# ML estimates for real and hypothetical materials (not first-principles results)

| Formula | Space group | Method | Static k value |
|---|---|---|---|
| HfTaO4 | C2/m | ML-r2SCAN+U, with HSE06's ε∞ | 17 |
| LiNiGeO₄ | Imma | ML-r2SCAN+U and HSE06 | 10 |
| sodium lanthanum disulfide (NaLaS₂) | R-3m | ML-HSE | 14 |
| K3CoO4 | I-42m | ML-r2SCAN+U | 8 |
| CdRhF₆ | R-3 | ML-r2SCAN and HSE06 | 5.7 |
| BaSi₄O₉ | P-6c2 | ML-r²SCAN | 8 |
| C₄H₇MgNO₅ | P2₁/c | ML-r2SCAN+rVV10 and HSE06 | 4.1 |
| Sr₂Bi₂Se₅ | P-3m1 | ML-r2SCAN and r2SCAN+rVV10 | 30 |